# Machine-learning estimates for real and hypothetical materials (not first-principles results)

Calculations on Ca3Pd8Ag [R3m] with ML-DFT-r2SCAN yield a luminous transmittance T_lum for a 10 nm thin film of 31.4 %.
Calculations on PdTa₈U₂ intermetallic [C2/m] with ML-DFT-r2SCAN yield a hyperbolic spectral bandwidth Δ(ħω) of 0.000 eV.